Neural-network predictions for real and hypothetical materials (not first-principles results).

At the ML-r²SCAN+rVV10 on a learned potential's paths level, interstitial calcium diffusion in CaS in P6_3mc (ion charge: 2, path: the easiest) shows a migration energy ΔE_m of 0.73 eV. According to ML-r²SCAN on a learned potential's paths, copper vacancy (V(Cu)) diffusion in Zn3RhCu in P4/nmm (path: the easiest) has a migration energy ΔE_m of 1.10 eV. At the ML-r²SCAN on a learned potential's paths level, zinc vacancy (V(Zn)) diffusion in Bi4RuZn in P2/c (ion charge: 2, path: the easiest) shows a migration energy ΔE_m of 1.34 eV. At the ML-HSE06 on a learned potential's paths level, Sc migration by the vacancy mechanism in CuScW2O8 in R3m (charge: 2, path: the easiest) shows a migration energy ΔE_m of 1.99 eV. According to ML-HSE06 on a learned potential's paths, sulfur vacancy (V(S)) diffusion in SnHgBaS4 in Ama2 (ion charge: -2, path: the easiest) has a migration energy ΔE_m of 0.77 eV. At the ML-r²SCAN on a learned potential's paths level, titanium vacancy (V(Ti)) diffusion in Ti3Mn2Ge4P6W5 in I-42m (path: the easiest) shows a migration energy ΔE_m of 2.67 eV. At the ML-HSE06 on a learned potential's paths level, sulfur vacancy (v(S)) diffusion in VAg2LiS4 in Pmn2_1 (ion charge: -2, path: the easiest) shows a migration energy ΔE_m of 0.59 eV. According to ML-HSE06 on a learned potential's paths, Mn migration by the vacancy mechanism in EuMn2Sb2 in P-3m1 (charge: 3, path: the easiest) has a migration energy ΔE_m of 0.90 eV.